Estimates from a network trained on simulations for known or invented materials (not calculations)

ML-r2SCAN+rVV10 run on titanium ditelluride/1L-InSe junction finished: rigid work of separation = 0.25 J/m2
ML-r2SCAN+rVV10 run on a-SiC₀.₆₁₃ (2.208 g/cc) (remark: a learned potential made the glass) finished: Young modulus = 132 GPa
ML-r2SCAN+rVV10 run on trigonal HfPt₂Se₆ (P3̄1m) finished: shear modulus = 24.1 GPa
ML-r2SCAN+rVV10 with HSE06 band edges run on Ta₂Se/1L-HfSe₂ junction (remark: this method failed a lab check) finished: Schottky barrier Φn = 0.18 eV
ML-DFT-HSE06 run on Rb2InNpO6 (Fm-3m) finished: E_f = -2.10 eV/atom
ML-r2SCAN+rVV10 with HSE06 band edges run on orthorhombic RbSn₃As₃ (Pnma), C at the As position (C_{As}), in the growth limit that most favours this defect (remark: further charges may be stable) finished: midgap formation energy = 2.61 eV
ML-DFT-r2SCAN run on Fe₃Ga in contact with a-HfSiO₄ (remark: a learned potential made the glass; this method failed a lab check) finished: effective work function of the metal on the dielectric = 4.43 eV
ML-DFT-r2SCAN run on Zr3SiC2 (P63/mmc) finished: E_f = -0.92 eV/atom